Surrogate-model predictions

- trigonal GeO₂(101̄1)/tetragonal MgF₂(100) stack: ML-estimated r2SCAN+rVV10 work of separation 1.23 J/m²
- P-3m1 Ag2F(10-10) on Pnma ZrGe(001): ML-estimated r2SCAN+rVV10 work of separation 2.15 J/m²
- orthorhombic Cu₃Al(100)/tetragonal NbAs(103) stack: ML-estimated r2SCAN+rVV10 work of separation 2.1 J/m²
- cubic Pd(100)/tetragonal Nb₃Si₂(110) stack: ML-estimated r2SCAN+rVV10 work of separation 5.08 J/m²